Estimates, from a fitted model

For each compound: ML-estimated refractive index n; ML-estimated Debye temperature [K]
Ca(CAs)$_{2}$ is 2.7 239
Eu0.1La0.9InO3 is 2.1 408
YHg$_{3}$I$_{9}$ is 2.4 96.9
Lu$_{2}$W$_{4}$O$_{11}$ is 2.5 394
Mn2H8S3I2O12 is 1.7 271
PbPtO3 is 2.9 270
P2$_{1}$3 Cs$_{2}$Cu$_{2}$(SeO$_{4}$)$_{3}$ is 1.7 231
Pr0.25Y0.75ScO3 is 2.1 574
Tb6Zr3In4Se21 is 3.3 231
Ia-3d Ca$_{3}$As$_{2}$Ge$_{3}$O$_{12}$ is 1.8 438
ZnH4NF3 is 1.5 387
Y$_{0.15}$In$_{0.85}$N is 2.7 380
Zn3Fe2Ge3O12 is 2.0 548
CaIr$_{0.2}$Pt$_{0.8}$O$_{3}$ is 2.7 377
P-43n GdHCl$_{2}$ is 1.9 245
Imma Zn(NF3)2Br2 is 1.5 168
EuZrSi$_{2}$O$_{7}$ is 1.7 496
BaAgF$_{3}$ is 1.6 224
Na$_{2}$PtF$_{6}$ is 1.5 271
P-31c KSb(CN)2 is 1.8 181
P-31c Na$_{3}$BiCl$_{6}$ is 1.7 191
I4/mmm Sr$_{1.8}$Ba$_{0.2}$Mn$_{3}$Sb$_{2}$O$_{2}$ is 3.0 228